Within ML-r2SCAN, Sc12Zn28Cu29Pt4 in P-1 (remark: without LO-TO splitting) is found to have a top zone-centre optical mode of 283 cm-1.
Within ML-r2SCAN, Ag2InBO4 in I-4 (remark: without LO-TO splitting) is found to have a top zone-centre optical mode of 903 cm-1.
Within ML-r2SCAN, NiLu2O4 in Pnma (remark: without LO-TO splitting) is found to have a top zone-centre optical mode of 688 cm-1.
Within ML-r2SCAN+rVV10, ordered MgTe0.5Se0.5 in I-42d (remark: without LO-TO splitting) is found to have a top zone-centre optical mode of 296 cm-1.
CsKY2USe6 in P-1 was studied in ML-r2SCAN+rVV10 (remark: without LO-TO splitting), where its top zone-centre optical mode equals 214 cm-1.
CsCaBr5 in Pnma was studied in ML-HSEsol (remark: without LO-TO splitting), where its top zone-centre optical mode equals 237 cm-1.
C2H6Ge4NaO4P in P-1 was studied in ML-r2SCAN+rVV10 (remark: without LO-TO splitting), where its top zone-centre optical mode equals 3445 cm-1.
Rb2Cr3Zr4Si3O24 in P1 was studied in ML-r2SCAN (remark: without LO-TO splitting), where its top zone-centre optical mode equals 1118 cm-1.